Machine-learning estimates for real and hypothetical materials.

ML-r2SCAN+rVV10 gives tetragonal Sn(100) on rhombohedral AlF<sub>3</sub>(01-12) (remark: this method failed a lab check) an interfacial work of separation of 0.25 J/m2.
ML-r2SCAN+rVV10 predicts that R-3m NaLuS2(10-14) on P4mm BaTiO3(100) (remark: this method failed a lab check) has an interfacial work of separation of 1.73 J/m2.
ML-r2SCAN+rVV10 gives cubic AlP(110) on orthorhombic W<sub>2</sub>C(101) (remark: this method failed a lab check) an interfacial work of separation of 2.78 J/m2.
ML-r2SCAN+rVV10 gives cubic TmTl(111) on tetragonal BaMoO<sub>4</sub>(001) (remark: this method failed a lab check) an interfacial work of separation of 1.59 J/m2.
ML-r2SCAN+rVV10 predicts that tetragonal SrTiN<sub>2</sub>(001) on orthorhombic CaH<sub>2</sub>(011) (remark: this method failed a lab check) has an interfacial work of separation of 0.77 J/m2.
ML-r2SCAN+rVV10 predicts that cubic Ta(110) on tetragonal CuGaSe<sub>2</sub>(101) (remark: this method failed a lab check) has an interfacial work of separation of 2.66 J/m2.
ML-r2SCAN+rVV10 gives cubic Pd(110) on cubic ScPt(110) (remark: this method failed a lab check) an interfacial work of separation of 3.85 J/m2.
ML-r2SCAN+rVV10 gives tetragonal In(101) on monoclinic InTaO<sub>4</sub>(010) (remark: this method failed a lab check) an interfacial work of separation of 0.81 J/m2.
ML-r2SCAN+rVV10 gives cubic CaF<sub>2</sub>(110) on triclinic Fe<sub>3</sub>Al<sub>2</sub>Si<sub>3</sub>(001) (remark: this method failed a lab check) an interfacial work of separation of 0.96 J/m2.
ML-r2SCAN+rVV10 gives TiSi<sub>2</sub>(001) (Fddd) on cubic BaZrO<sub>3</sub>(100) (remark: this method failed a lab check) an interfacial work of separation of 1.58 J/m2.
ML-r2SCAN+rVV10 predicts that P4/mmm CuAu(110) on Pnma YAlO3(001) (remark: this method failed a lab check) has an interfacial work of separation of 1.28 J/m2.
ML-r2SCAN+rVV10 gives cubic HfC(100) on cubic Fe(111) (remark: this method failed a lab check) an interfacial work of separation of 3.51 J/m2.
ML-r2SCAN+rVV10 gives orthorhombic PtSi(011) on orthorhombic YScO<sub>3</sub>(100) (remark: this method failed a lab check) an interfacial work of separation of 1.77 J/m2.
ML-r2SCAN+rVV10 predicts that R-3m CaCN2(11-20) on P63/mmc CuS(0001) (remark: this method failed a lab check) has an interfacial work of separation of 0.90 J/m2.
ML-r2SCAN+rVV10 predicts that tetragonal Ti<sub>4</sub>O<sub>5</sub>(101) on hexagonal WSe<sub>2</sub>(0001) (remark: this method failed a lab check) has an interfacial work of separation of 1.22 J/m2.
ML-r2SCAN+rVV10 predicts that Fm-3m CaF2(111) on Fm-3m Cs2ZrCl6(100) (remark: this method failed a lab check) has an interfacial work of separation of 0.18 J/m2.